Surrogate-model predictions

{"formula": "film of bcc K(110) on α-W(110)", "xc": "ML-predicted r²SCAN+rVV10", "work of interfacial separation [J/m2]": 1.2}